Q: What does ML-DFT-r2SCAN give for trigonal Mg$_3$Ag$_4$Zn$_2$In$_2$ (space group P-3m1, trigonal)?
A: The T$_{lum}$ (film thickness 10 nm) is 14.3 %.

Task: estimate the ML-DFT-r2SCAN result for orthorhombic SrCuAs$_2$ (space group Cmcm, orthorhombic).
Answer: T$_{lum}$ (film thickness 10 nm) 49.8 %

Q: What does ML-DFT-r2SCAN give for monoclinic Rh$_3$Sr$_7$ (space group C2/m, monoclinic)?
A: The T$_{lum}$ (film thickness 10 nm) is 38.5 %.

Task: estimate the ML-DFT-r2SCAN result for tetragonal HfZr$_2$GaN (space group P4/mmm, tetragonal).
Answer: T$_{lum}$ (film thickness 10 nm) 20.3 %

Q: What does ML-DFT-r2SCAN give for Pt3GeSb (space group C2/c)?
A: The T$_{lum}$ (film thickness 10 nm) is 23.5 %.

Q: What does ML-DFT-r2SCAN give for Mg4PdCu2 (space group R-3m)?
A: The T$_{lum}$ (film thickness 10 nm) is 33.1 %.

Task: estimate the ML-DFT-r2SCAN result for InCu2Er (space group Fm-3m).
Answer: T$_{lum}$ (film thickness 10 nm) 27.5 %

Task: estimate the ML-DFT-r2SCAN result for tetragonal V$_{16}$CoNi$_2$Sn$_{12}$ (space group P4/mmm, tetragonal).
Answer: T$_{lum}$ (film thickness 10 nm) 23.2 %

Q: What does ML-DFT-r2SCAN give for monoclinic Sr$_2$Ag$_3$Ni$_2$ (space group C2/m, monoclinic)?
A: The T$_{lum}$ (film thickness 10 nm) is 31.7 %.

Task: estimate the ML-DFT-r2SCAN result for orthorhombic Zr$_3$Ni$_4$ (space group Cmcm, orthorhombic).
Answer: T$_{lum}$ (film thickness 10 nm) 20.7 %

Task: estimate the ML-r2SCAN+rVV10 result for tetragonal Ba$_2$In$_2$Bi$_5$ (space group P4/mmm, tetragonal).
Answer: T$_{lum}$ (film thickness 10 nm) 25.1 %

Task: estimate the ML-DFT-r2SCAN result for cubic TaTi$_2$ (space group Fd-3m, cubic).
Answer: T$_{lum}$ (film thickness 10 nm) 13.9 %

Task: estimate the ML-DFT-r2SCAN result for hexagonal Ti$_4$PtGeO$_2$ (space group P-6m2, hexagonal).
Answer: T$_{lum}$ (film thickness 10 nm) 22.3 %

Q: What does ML-DFT-r2SCAN give for orthorhombic MgInCu (space group Amm2, orthorhombic)?
A: The T$_{lum}$ (film thickness 10 nm) is 16.4 %.

Task: estimate the ML-r2SCAN+rVV10 result for hexagonal Y$_2$BiP (space group P6$_3$/mmc, hexagonal).
Answer: T$_{lum}$ (film thickness 10 nm) 38.2 %

Task: estimate the ML-DFT-r2SCAN result for tetragonal Sr$_2$In$_7$Si (space group P-4m2, tetragonal).
Answer: T$_{lum}$ (film thickness 10 nm) 17.2 %

Task: estimate the ML-DFT-r2SCAN result for tetragonal MgY$_4$Rh$_5$ (space group P4/mmm, tetragonal).
Answer: T$_{lum}$ (film thickness 10 nm) 42.6 %

Task: estimate the ML-DFT-r2SCAN result for trigonal HfZn$_3$Cr$_{10}$Cu$_2$Ni$_8$ (space group P-31m, trigonal).
Answer: T$_{lum}$ (film thickness 10 nm) 18.3 %

Task: estimate the ML-DFT-r2SCAN result for monoclinic Pd$_4$PtRh$_3$ (space group C2/m, monoclinic).
Answer: T$_{lum}$ (film thickness 10 nm) 16.6 %

Q: What does ML-DFT-r2SCAN give for Sr3La3Fe6Si2P4 (space group Amm2)?
A: The T$_{lum}$ (film thickness 10 nm) is 32.9 %.

Task: estimate the ML-DFT-r2SCAN result for orthorhombic TiZnSi (space group Cmmm, orthorhombic).
Answer: T$_{lum}$ (film thickness 10 nm) 22.8 %

Q: What does ML-DFT-r2SCAN give for TaMo10Rh (space group Cmmm)?
A: The T$_{lum}$ (film thickness 10 nm) is 12.7 %.

Q: What does ML-DFT-r2SCAN give for ZrTi3Po4Pt4 (space group P-3m1)?
A: The T$_{lum}$ (film thickness 10 nm) is 22.2 %.

Q: What does ML-DFT-r2SCAN give for monoclinic MgSc$_3$Nb$_8$Ga$_6$Si$_2$ (space group P2$_1$/m, monoclinic)?
A: The T$_{lum}$ (film thickness 10 nm) is 21.5 %.

Q: What does ML-DFT-r2SCAN give for orthorhombic NiPtGe (space group Pnma, orthorhombic)?
A: The T$_{lum}$ (film thickness 10 nm) is 26.2 %.

Task: estimate the ML-DFT-r2SCAN result for monoclinic Ni$_3$Fe$_4$Ge$_2$ (space group C2/m, monoclinic).
Answer: T$_{lum}$ (film thickness 10 nm) 25.1 %

Task: estimate the ML-DFT-r2SCAN result for La3Mg4Zn4 (space group Immm).
Answer: T$_{lum}$ (film thickness 10 nm) 24.7 %

Q: What does ML-DFT-r2SCAN give for monoclinic ordered NiAgSb$_{0.5}$As$_{0.5}$ (space group Pm, monoclinic)?
A: The T$_{lum}$ (film thickness 10 nm) is 31.4 %.

Q: What does ML-DFT-r2SCAN give for YbRe13B4Ir6 (space group P-1)?
A: The T$_{lum}$ (film thickness 10 nm) is 12.8 %.

Q: What does ML-DFT-r2SCAN give for Ga6SiP3Pd2PtRh10 (space group P4mm)?
A: The T$_{lum}$ (film thickness 10 nm) is 24.4 %.

Task: estimate the ML-DFT-r2SCAN result for hexagonal Ba$_2$Zn$_{15}$Pt$_4$Rh (space group P6/mmm, hexagonal).
Answer: T$_{lum}$ (film thickness 10 nm) 29.4 %

Q: What does ML-DFT-r2SCAN give for monoclinic La$_3$Al$_6$In$_5$Pt$_3$ (space group C2/m, monoclinic)?
A: The T$_{lum}$ (film thickness 10 nm) is 20.1 %.